Estimates for ideal, clean interfaces

crystal, method, remark, result
Cmcm Nb2B3(010) on Cmcm TaB(001), ML-estimated r2SCAN+rVV10, -, work of separation (WoS) 4.83 J/m²
orthorhombic CoGe2(110) on top of rhombohedral MoS2(0001), ML-estimated r2SCAN+rVV10, this method failed a lab check: work of separation, work of separation (WoS) 0.83 J/m²
Tl(0001)/N-terminated Ta2N(−12−11), ML-estimated r2SCAN+rVV10, "this method has passed no lab check, and failed one on pairs that react", interfacial cleavage energy 1.37 J/m²
Sb(0001)/OsO2(101), ML-estimated r2SCAN+rVV10, "this method has passed no lab check, and failed one on pairs that react", interfacial cleavage energy 0.88 J/m²